Please note that all values here are machine-learned estimates of the indicated method's results, not actual calculations or measurements. Some random noise has been added.

For Ir(111) bonded to Na2O(111) (antifluorite structure) with O at an areal density of 11.5 nm^-2 in between (remark: this method failed a lab check: a work of adhesion's change between two substrates), the ML-predicted r2SCAN+rVV10 interfacial work of separation (both surfaces relaxed, impurity retained by the one that binds it more strongly) is 1.09 J/m².
The pairwise binding energy for one vanadium atom in an interstitial position next to one N atom in an interstitial position in bulk 2H-WS2 (remark: all defects neutral), according to ML-predicted HSE06, is about 2.1 eV.
With ML-predicted HSE06, the incremental binding energy (separate cluster and interstitial minus the combined complex, all neutral) for germanium containing the Ta interstitial attached to a vacancy whose nearest neighbours include two B is 4.71 eV.
Going by ML-predicted HSE06, the neutral-interstitial binding energy for Au at an interstitial site added to the Ga3V complex in Si (Fd-3m) should be 4.3 eV.
Result for a layer of Sn(100) on a substrate of V-ended 211 MAX-type V2AlC(0001) with S at an areal density of 11.3 nm^-2 sandwiched between them (remark: this method has passed no lab check, and failed one on pairs that react), ML-predicted r2SCAN+rVV10 level, relaxed work of separation: 0.6 J/m2.
The pairwise binding energy that ML-predicted HSE06 assigns to the 1NN complex of Mn at a site normally held by Si with the Pt_i defect in silicon (remark: all defects neutral) is 2.94 eV.
This section concerns MoN-ended MoN(11-20) (δ-MoN structure) covered first with O impurities at 1.3e15 cm⁻² and then with Au(111) (remark: this method has passed no lab check, and failed one on pairs that react), whose film-substrate work of separation (including relaxation, with the impurity remaining on the surface where it is more stable) in ML-predicted r2SCAN+rVV10 is about 0.7 J/m².
For reference, the ML-predicted r2SCAN relaxed separation work (lower of the values for leaving the impurity on the film or on the substrate) for Ru(0001) on OsO2(110) (rutile structure) with 3.3e14 O atoms per square centimetre trapped beneath the film (remark: not checked against measurements) is 1.2 J/m2.
Checked the ML-predicted HSE06 defect-pair binding energy (all species neutral, positive for attraction) for Cr at an interstitial site and an extra Cu atom between lattice sites on neighbouring sites in SrTiO3 (I4/mcm) and got 0.7 eV.
With the ML-predicted HSE06 functional, the attachment energy (one extra neutral interstitial joining a neutral cluster, positive if bound) for the complex formed when one S atom in an interstitial position joins a cluster of four Sb substituted next to a vacancy in silicon works out to about 0.09 eV.
ML-predicted r2SCAN predicts the interfacial dopant segregation energy for the F interstitial at the amorphous Ba0.8La0.2O1.1/Si(001) interface (remark: an idealized interface; a learned potential made the glass) to be about -2.98 eV.
